Surrogate-model predictions

At the surrogate r2SCAN+rVV10 level, P6/mmm NbAu2(10-10) on P63/mmc Ti2GaC(0001) shows an interface separation energy of 4.44 J m-2.
At the surrogate r2SCAN+rVV10 level, PrMg2(100) grown on YNi2(111) shows an interface separation energy of 2.57 J m-2.
At the surrogate r2SCAN+rVV10 level, Ca(111) on Y2SiO5(001) (X2 oxyorthosilicate structure) (remark: this method failed a lab check: a work of adhesion's change between two substrates) shows a work of interfacial separation per unit area of 1.12 J m-2.
At the surrogate r2SCAN+rVV10 level, Er(10-10) grown on SrAg5(10-10) shows an interface separation energy of 2.39 J m-2.
At the surrogate r2SCAN+rVV10 level, Pd2Si(10-10) grown on Bi2Ir2O7(111) shows an interface separation energy of 2.4 J m-2.
According to surrogate r2SCAN+rVV10, CoSi2(111) grown on BiO2(111) (remark: this method failed a lab check: work of separation) has an interface separation energy of 4.02 J m-2.
According to surrogate r2SCAN+rVV10, hexagonal NbN(10-12) grown on PrScO3(101) (remark: this method failed a lab check: work of separation) has an interface separation energy of 2.82 J m-2.
At the surrogate r2SCAN+rVV10 level, an AgMg(110) coating on GaN(11−20) (remark: this method failed its lab check) shows a work of interfacial separation per unit area of 1.72 J m-2.
According to surrogate r2SCAN+rVV10, Ta(100) grown on ZrSi2(001) has an interface separation energy of 3.89 J m-2.
At the surrogate r2SCAN+rVV10 level, VRh3(100) grown on RbLaO2(10-14) (remark: this method failed a lab check: work of separation) shows an interface separation energy of 1.59 J m-2.
According to surrogate r2SCAN+rVV10, Pnma CoB(001) on Fm-3m KCl(100) (remark: this method failed a lab check: work of separation) has an interface separation energy of 0.53 J m-2.
According to surrogate r2SCAN+rVV10, P4/mmm NbRu(101) on R-3m RbPrSe2(0001) (remark: this method failed a lab check: work of separation) has an interface separation energy of 0.43 J m-2.
At the surrogate r2SCAN+rVV10 level, ZrC(100) grown on La2Sn2O7(100) (remark: this method failed a lab check: work of separation) shows an interface separation energy of 1.74 J m-2.
According to surrogate r2SCAN+rVV10, RbSmO2(10-14) grown on YTaO4(010) has an interface separation energy of 0.97 J m-2.
At the surrogate r2SCAN+rVV10 level, Li(110) grown on SrRuO3(010) shows an interface separation energy of 3.47 J m-2.
According to surrogate r2SCAN+rVV10, TaO2(100) grown on TeO2(110) (remark: this method failed a lab check: work of separation) has an interface separation energy of 1.2 J m-2.
According to surrogate r2SCAN+rVV10, Pmc21 AlGaN2(100) [wurtzite (11-20)] on C2/c Ta2O5(100) has an interface separation energy of 2.74 J m-2.
According to surrogate r2SCAN+rVV10, Pnnm Pd2B(010) on Pnma SrNbO3(100) has an interface separation energy of 2.21 J m-2.
At the surrogate r2SCAN+rVV10 level, TiAl(101) grown on TmAu(111) shows an interface separation energy of 2.69 J m-2.
According to surrogate r2SCAN+rVV10, SrNb4O6(001) grown on SiC2N4(100) (remark: this method failed a lab check: work of separation) has an interface separation energy of 1.55 J m-2.
According to surrogate r2SCAN+rVV10, Pm-3m AuZn(110) on P-62m Pt2Ge(10-10) has an interface separation energy of 2.81 J m-2.
At the surrogate r2SCAN+rVV10 level, YNiBi(110) grown on ZnSnSb2(110) shows an interface separation energy of 1.78 J m-2.
At the surrogate r2SCAN+rVV10 level, IrGe4(10-10) grown on YCuS2(100) (remark: this method failed a lab check: work of separation) shows an interface separation energy of 0.88 J m-2.
According to surrogate r2SCAN+rVV10, Pt2Te3(0001) grown on SnF4(001) (remark: this method failed a lab check: work of separation) has an interface separation energy of 0.2 J m-2.
According to surrogate r2SCAN+rVV10, PdTe2(0001) grown on Zr5Al3C(0001) has an interface separation energy of 2.51 J m-2.
According to surrogate r2SCAN+rVV10, Nb3Au(111) grown on TiTc(100) has an interface separation energy of 5.42 J m-2.
At the surrogate r2SCAN+rVV10 level, Pm-3m SrTl(110) on Pm-3m YAg(110) shows an interface separation energy of 1.53 J m-2.
At the surrogate r2SCAN+rVV10 level, Ti5Se4(100) grown on Nb2Se3(10-1) shows an interface separation energy of 0.78 J m-2.
At the surrogate r2SCAN+rVV10 level, Mg(0001) grown on MnPt(001) shows an interface separation energy of 2.83 J m-2.
According to surrogate r2SCAN+rVV10, Mo3Te4(10-11) grown on Al(100) has an interface separation energy of 0.88 J m-2.
According to surrogate r2SCAN+rVV10, Nb4AlC3(0001) grown on K2PtS2(011) (remark: this method failed a lab check: work of separation) has an interface separation energy of 1.67 J m-2.
At the surrogate r2SCAN+rVV10 level, NdTe(100) grown on NaH(100) (remark: this method failed a lab check: work of separation) shows an interface separation energy of 0.39 J m-2.